Surrogate-model predictions

TaC(100) with an YMg(111) overlayer | ML-r²SCAN+rVV10 | ideal work of separation (W_sep): 2.17 J/m2
Fm-3m Ir(100) on I4/mmm ZrAl3(001) | ML-r²SCAN+rVV10 | ideal work of separation (W_sep): 5.78 J/m2
ZnGa2S4(100) with a Rh2O3(010) overlayer | ML-r²SCAN+rVV10 | ideal work of separation (W_sep): 1.23 J/m2
R-3 ScCl3(0001) on R-3m AgScO2(0001) | ML-r²SCAN+rVV10 | ideal work of separation (W_sep): 0.48 J/m2
LiAlSi(100) with a TiIr3(100) overlayer | ML-r²SCAN+rVV10 (remark: this method failed a lab check: work of separation) | ideal work of separation (W_sep): 4.94 J/m2
Cr(110)/Sr-terminated orthorhombic perovskite-structured SrSnO3(010) interface | ML-r²SCAN+rVV10 (remark: this method failed a lab check: a work of adhesion's change between two substrates) | separation work: 1.43 J/m2
Pbam Y4C5(100) on Pmn21 Cu2ZnSiS4(010) | ML-r²SCAN+rVV10 (remark: this method failed a lab check: work of separation) | ideal work of separation (W_sep): 1.09 J/m2
Cmcm LaRh(010) on Pnma ScAlO3(100) | ML-r²SCAN+rVV10 (remark: this method failed a lab check: work of separation) | ideal work of separation (W_sep): 1.35 J/m2
Pm-3m HoRh(100) on I-42d CuInS2(110) | ML-r²SCAN+rVV10 (remark: this method failed a lab check: work of separation) | ideal work of separation (W_sep): 2.55 J/m2
RbErS2(10-14) with a PtCoO2(0001) overlayer | ML-r²SCAN+rVV10 (remark: this method failed a lab check: work of separation) | ideal work of separation (W_sep): 2.13 J/m2
SnF3(100) with an IrGe4(10-11) overlayer | ML-r²SCAN+rVV10 (remark: this method failed a lab check: work of separation) | ideal work of separation (W_sep): 0.41 J/m2
Co2Al9(001) with a WN(10-10) overlayer | ML-r²SCAN+rVV10 | ideal work of separation (W_sep): 2.01 J/m2
LaSb(100) with a HfB2(10-11) overlayer | ML-r²SCAN+rVV10 | ideal work of separation (W_sep): 2.17 J/m2
trigonal SiO2(10-10) with an Ag2GeO3(010) overlayer | ML-r²SCAN+rVV10 | ideal work of separation (W_sep): 2.3 J/m2
BiO2(100) with a Tc(10-10) overlayer | ML-r²SCAN+rVV10 (remark: this method failed a lab check: work of separation) | ideal work of separation (W_sep): 2.59 J/m2
Pd2B(010) with a Li(110) overlayer | ML-r²SCAN+rVV10 | ideal work of separation (W_sep): 2.58 J/m2